LuP2RbS6 [No. 2], phosphorus antisite on the lutetium site, in the growth that favours it most by ML-r²SCAN with HSE06 band edges (remark: further charges may be stable) => formation energy with Fermi level in mid gap 0.77 eV
rhombohedral ZnBeS2 [R3m, no. 160], N on the S site (N_S) by an ML model of the study of a defect (r²SCAN, against HSE06's band edges, with one trapped carrier's self-interaction removed) (remark: further charges may be stable) => defect's formation energy in mid-gap, under the growth that favours it 1.11 eV
Rb2Bi2Se3S9Cl2 [Cm], Cl on S's site, in the growth that favours it most by ML-r²SCAN with HSE06 band edges (remark: further charges may be stable) => formation energy with Fermi level in mid gap 0.77 eV
trigonal ordered MoSe1.5S0.5 [P3m1, no. 156], P on the S site (P_S), at the chemical potential limit most favorable to the defect by ML-r²SCAN+rVV10 with HSE06 band edges (remark: further charges may be stable) => formation energy with Fermi level in mid gap 0.55 eV